Estimates, from a fitted model

ML-estimated elastic constant c11 [GPa]:
CoIr3: 467
Cu3SnV27: 241
Ce2Eu17: 21.2
AgCuScSn2: 123
Ho0.05Er0.95Mg: 63
MnO4Pd2: 235
ZrBr2.5Cl0.6: 31.4
CsK2CuCl5: 26.0
Zn0.88Mn0.12O: 191
YZnO3: 229
Co4DySb12: 182
Nb0.15Mo0.85: 424
Cs2Se (cesium selenide): 23.6
Al6S14Sr3Zr: 66
Co0.86Mn0.14 (Fm-3m, no. 225): 213
Ge2HfMg2: 148
Co1.99Al1.01O4: 302
Lu12Fe2.99Pb2.01: 104
CdF12LiRh3: 97
In0.01Pb0.99: 49.7
Cr2O12Pd3Si3: 302
Sr2BiBr3O2: 64
Co5MnP: 255
Zn0.8P0.2: 98